ML-r²SCAN predicts that rhombohedral Nd$_{3}$Ti$_{4}$Bi$_{4}$H$_{3}$O$_{17}$ [R$\bar{3}$c] has a phonon cut-off frequency ν$_{max}$ of 2489 cm^-1.
ML-r2SCAN+rVV10 predicts that Rb2Sr8Si2As2P9 [Cc] has a phonon cut-off frequency ν$_{max}$ of 514 cm^-1.
ML-r²SCAN gives Gd2Si2O7 [Pnma] a phonon cut-off frequency ν$_{max}$ of 1085 cm^-1.
ML-r2SCAN+rVV10 gives tetragonal ordered Al$_{0.4}$Ga$_{0.6}$AgTe$_{2}$ [I4/mcm] a phonon cut-off frequency ν$_{max}$ of 346 cm^-1.